# Surrogate-model predictions for known or invented materials (not simulated directly)

We ran ML-r²SCAN with HSE06 band edges on Ta on Sc's site in ScAsO4 [I41/amd] (remark: further charges may be stable) and found that its trap level E$_{t}$ − E$_{v}$ (0/-1) is 5.35 eV.

When a Mg$_{\mathrm{In}}$ center in Al$_{2}$InSb$_{3}$ [Cc] is calculated with ML-r²SCAN+rVV10 with HSE06 band edges (remark: further charges may be stable), the trap level E$_{t}$ − E$_{v}$ (0/-1) is 0.02 eV.

We ran ML-HSE on Cl on O's site in BaTa2O6 [Imma] (remark: further charges may be stable) and found that its trap level E$_{t}$ − E$_{v}$ (0/-1) is 4.27 eV.

When a Ti$_{\mathrm{Sr}}$ center in TaRhSr$_{4}$O$_{8}$ [Cmmm] is calculated with ML-HSE (remark: further charges may be stable), the trap level E$_{t}$ − E$_{v}$ (0/-1) is 2.87 eV.